Predictions of a model fitted to DFT for real and hypothetical materials (not calculations).

[ML-HSE06+SOC] Hg0.375Zn0.625S0.3125Se0.6875/Al0.625Ga0.375As0.4375Sb0.5625 on In0.125Al0.875As(001) (remark: this method failed a lab check): electron barrier from the first layer into the second = 0.95 eV
[ML-HSE06+SOC] Cd₀.₃₁₂₅Zn₀.₆₈₇₅Se/Zn₀.₇₅Cd₀.₁₈₇₅Mg₀.₀₆₂₅S₀.₃₇₅Se₀.₆₂₅ on GaAs(001) (remark: this method failed a lab check): electron barrier from the first layer into the second = 0.18 eV
[ML-HSE06+SOC] Ga₀.₉₃₇₅Al₀.₀₆₂₅Sb/Cd₀.₈₇₅Hg₀.₁₂₅Se on InAs(001) (remark: this method failed a lab check): electron barrier from the first layer into the second = -0.83 eV
[ML-HSE06+SOC] In₀.₃₁₂₅Ga₀.₆₈₇₅As₀.₇₅Sb₀.₂₅/Ga₀.₆₈₇₅Al₀.₃₁₂₅Sb on GaAs(001) (remark: this method failed a lab check): electron barrier from the first layer into the second = 0.30 eV